crystal & symmetry & functional & bulk modulus B_0 [GPa] \\
\hline
Ca3Ni8Pt & R-3m & ML-r²SCAN & 122 \\